Estimated by a model fitted to DFT

* RuSi(110) deposited on GdGaO3(100): surrogate r2SCAN+rVV10 work of separation 1.54 J/m²
* AlAs(100) deposited on LaOBr(001): surrogate r2SCAN+rVV10 work of separation 0.51 J/m²
* LaBi(100) deposited on Ga2Se3(010): surrogate r2SCAN+rVV10 (remark: this method failed a lab check: work of separation) work of separation 0.75 J/m²
* Ni3Si(110) deposited on ZnO(10-10): surrogate r2SCAN+rVV10 (remark: this method failed a lab check: work of separation) work of separation 2.17 J/m²
* Pd3Sn(111) deposited on Cu3Sn(100): surrogate r2SCAN+rVV10 work of separation 2.71 J/m²
* Fm-3m TbAs(100) on P42/mnm MgSb2O6(100): surrogate r2SCAN+rVV10 (remark: this method failed a lab check: work of separation) work of separation 1.59 J/m²
* Fe2B(101) deposited on NbTe4(100): surrogate r2SCAN+rVV10 work of separation 1.37 J/m²
* Sm(0001) deposited on Hf2Ge(101): surrogate r2SCAN+rVV10 work of separation 2.63 J/m²
* NdZn(110) deposited on RbSmO2(0001): surrogate r2SCAN+rVV10 (remark: this method failed a lab check: work of separation) work of separation 0.29 J/m²
* C2/m Ti8Se3(20-1) on I4/mmm Pt2Si(101): surrogate r2SCAN+rVV10 work of separation 4.26 J/m²
* Sr3P4(010) deposited on LiF(100): surrogate r2SCAN+rVV10 work of separation 0.38 J/m²
* ScRh3(100) deposited on LaRu2(100): surrogate r2SCAN+rVV10 work of separation 4.26 J/m²